To the reader: each result here is what a machine-learned model estimates the named functional would give, not a calculation or measurement. Some random noise has been added.

Within surrogate r²SCAN, the film-substrate work of separation (including relaxation, with the impurity remaining on the surface where it is more stable) for Mn5Si3-type Ti5Si3(10-10) coated with Ta(110), with nitrogen at a coverage of 0.50 ML at the boundary (remark: not checked against measurements) comes to 3.7 J m-2.
If surrogate r²SCAN is used for a film of Ag(111) on C40-type VSi2(11-21) with an amount of sulfur equivalent to 0.29 ML at the interface (remark: not checked against measurements), the resulting relaxed adhesion energy (work per area to split the interface, minimized over which surface keeps the impurity) is about 0.5 J m-2.
Using surrogate r2SCAN+rVV10, we find that the relaxed separation work (lower of the values for leaving the impurity on the film or on the substrate) for W(110) bonded to B-terminated CuAl2-type W2B(001) with 14.6 atoms of silicon per square nanometre in between (remark: this method has passed no lab check, and failed one on pairs that react) is 3.05 J m-2.
This section concerns K(110) on FeB-type TiSi(001) with 3.5 nitrogen atoms per square nanometre between them (remark: this method has passed no lab check, and failed one on pairs that react), whose interfacial work of separation (both surfaces relaxed, impurity retained by the one that binds it more strongly) in surrogate r2SCAN+rVV10 is 1.0 J m-2.
Evaluating the separation energy per unit area (after relaxation, impurity kept on the side that minimizes the energy) for the Pb(001)/Sn-terminated 211 MAX-type Zr2SnC(0001) junction incorporating 2.2e14 fluorine atoms per square centimetre (remark: this method has passed no lab check, and failed one on pairs that react) with surrogate r2SCAN+rVV10 gives about 1.2 J m-2.
Next is a layer of Cu(111) on a substrate of scheelite-type HfGeO4(001) with 4.3 oxygen atoms per square nanometre sandwiched between them (remark: not checked against measurements), where surrogate r²SCAN puts the relaxed separation work at 1.1 J m-2.
Surrogate r2SCAN+rVV10 | orthorhombic perovskite-type YAlO3(100) covered first with 9.2 nitrogen atoms per square nanometre and then with RuAl(110) (remark: this method failed a lab check: a work of adhesion's change between two substrates) | relaxed film-substrate work of separation | 1.4 J m-2
For the Cu(001)-on-Ta-terminated aluminium diboride-type TaB2(0001) interface carrying 9.1e14 fluorine atoms per square centimetre (remark: this method has passed no lab check, and failed one on pairs that react), we find the surrogate r2SCAN+rVV10 relaxed separation work to be 1.8 J m-2.
For the Ag(111)-on-GeO2(101) (rutile type) interface carrying 6.5 atoms/nm² of fluorine (remark: this method failed a lab check: a work of adhesion's change between two substrates), the work of separation expected from surrogate r2SCAN+rVV10 is 1.8 J m-2.
The surrogate r2SCAN+rVV10 number for the interfacial work of separation (both surfaces relaxed, impurity retained by the one that binds it more strongly) of a layer of Au(001) on a substrate of MnP-type IrSi(011) with fluorine at a coverage of 0.71 ML sandwiched between them (remark: this method has passed no lab check, and failed one on pairs that react) is 0.5 J m-2.
